# Neural-network predictions for known or invented materials (not calculations)

[an ML model of a learned potential] amorphous silicon tantalum oxynitride (Ta/(Si+Ta) = 0.15, N/(N+O) = 0.4): mass per unit volume = 3.55 g/cc
[an ML model of a learned potential] amorphous S0.74Ge0.13Si0.13: mass per unit volume = 1.94 g/cc
[an ML model of a learned potential] amorphous Si0.52Sr0.26Al0.22O1.63: mass per unit volume = 3.00 g/cc
[an ML model of a learned potential] amorphous Si67Al33 oxynitride with 39% N: mass per unit volume = 2.75 g/cc
[an ML model of a learned potential] amorphous Se0.45S0.28Ge0.2Ga0.07: mass per unit volume = 3.51 g/cc
[an ML model of a learned potential] amorphous Se0.78Sb0.17Si0.05: mass per unit volume = 4.52 g/cc
[an ML model of a learned potential] amorphous Se0.39As0.38Te0.15Ge0.08: mass per unit volume = 4.48 g/cc
[an ML model of a learned potential] amorphous Si91Al9 oxide: mass per unit volume = 2.20 g/cc
[an ML model of a learned potential] amorphous Se0.55S0.27Ge0.18: mass per unit volume = 3.41 g/cc
[an ML model of a learned potential] amorphous Al0.55Y0.3Sc0.15Ox: mass per unit volume = 3.85 g/cc
[an ML model of a learned potential] amorphous Se0.47As0.26Ge0.14S0.13: mass per unit volume = 3.86 g/cc
[an ML model of a learned potential] amorphous Si82Ta18 oxynitride with 9% N: mass per unit volume = 3.20 g/cc